All values below are estimates from a machine-learned model of what the named method would give, not calculations or measurements. Some random noise has been added.

This section concerns a defect pair in Hf0.5Zr0.5O2 in hafnia's polar orthorhombic form, with Hf and Zr in alternate (001) planes with an empty Hf lattice site next to the Ge-on-Hf substitution, whose defect binding energy (pair and separate parts all uncharged, positive means bound) in surrogate HSE06 is about 0.1 eV.
If surrogate HSE06 is used for a complex of the Ta interstitial and one O atom in place of a host Te atom at nearest-neighbour separation in zinc-blende CdTe (remark: all defects neutral), the resulting pair binding energy is about 2.4 eV.
We consider Ge on a host lattice site at the interface of CaGe on Si(110) (remark: an idealized interface), for which the surrogate r2SCAN dopant segregation energy (best interface site relative to the semiconductor interior, negative if the interface is preferred) is -0.1 eV.
Entry for the vacancy-centred Be2P2V cluster in Ge (Fd-3m): surrogate HSE06 total binding energy (neutral cluster relative to all its separate neutral parts, positive if bound) = about 4.4 eV.
Q: What is the surrogate r2SCAN work of adhesion (energy per area to part the interface into relaxed surfaces, leaving the impurity where the energy is lower) for an interface holding 1.5 atoms/nm² of Cl between TiAl(101) and rock salt-type CaO(001) (remark: not checked against measurements)? A: 0.2 J/m².
Going by surrogate r2SCAN+rVV10, the interfacial work of separation (both surfaces relaxed, impurity retained by the one that binds it more strongly) for an interface holding N at a coverage of 0.95 ML between Ta(110) and HfO2(001) (baddeleyite structure) (remark: this method failed a lab check: a work of adhesion's change between two substrates) should be about 1.13 J/m2.
Estimated work of separation (relaxed, with the impurity staying on whichever surface gives the lower energy) for Cd(0001)/matlockite-type LaOBr(001) with 12.2 S atoms per square nanometre between film and substrate (remark: this method failed a lab check: a work of adhesion's change between two substrates) (surrogate r2SCAN+rVV10): 0.2 J/m².
The value we adopt for the surrogate HSE06 binding energy (drop in energy from two distant neutral defects to one neutral pair) of Bi on the O sublattice in the first coordination shell of a single Cl interstitial in TiO2 (P42/mnm) is 3.3 eV.
The surrogate r2SCAN prediction for the interfacial segregation energy (energy at the preferred interface site, taking the semiconductor interior as zero) of Ga on a host lattice site located at the Si(001)/CaGe boundary (remark: an idealized interface) is -0.5 eV.
This section concerns TiAl(101) on TaB(111) (CrB structure) with B impurities at 1.1e15 cm⁻² trapped beneath the film (remark: not checked against measurements), whose relaxed work of separation in surrogate r2SCAN is about 3.7 J/m2.
The surrogate HSE06 number for the neutral complex binding energy of a defect pair in Si (Fd-3m) with Na on a host lattice site next to the Mn_i defect is 2.2 eV.
With surrogate HSE06, the neutral-pair binding energy (positive when the pair is more stable than its separate neutral parts) for ZnTe with one F atom in an interstitial position sitting right next to C at a site normally held by Te is about 1.3 eV.
If you need the segregation energy (dopant energy at the best interface site minus that inside the semiconductor) for the Ga-on-Si substitution located at the SiGe(110)/LaGe (relaxed from COD 7222537) boundary (remark: an idealized interface), surrogate r2SCAN gives about -0.98 eV.
For reference, the surrogate HSE06 pair binding energy for a complex of the Mn-on-Zn substitution and the Sn_Zn substitutional defect at nearest-neighbour separation in ZnSe (F-43m) (remark: all defects neutral) is about 1.08 eV.
For the interface segregation energy for substitutional Sb on the Ge site sitting between the NbPtSi (relaxed from COD 1522281) film and the Ge(001) surface (remark: an idealized interface), the surrogate r2SCAN value is -1.20 eV.
Turning to the In(101)/V-ended aluminium diboride-type VB2(0001) stack with Ti at 13.0 atoms per nm² between the layers (remark: this method has passed no lab check, and failed one on pairs that react), the surrogate r2SCAN+rVV10 impurity-modified work of separation amounts to about 2.47 J/m².
Estimated defect binding energy (pair and separate parts all uncharged, positive means bound) for substitutional Sb on the Ga site and the Li_i defect side by side in GaAs (surrogate HSE06): -0.1 eV.
The surrogate r2SCAN result for the relaxed work of separation (cost per unit area of detaching the film, with the impurity on the more favourable face) of a film of NiAl(110) on fluorite-type CoSi2(110) with Cl at a dose of 8.4e14 cm^-2 at the interface (remark: not checked against measurements) is 0.17 J/m2.
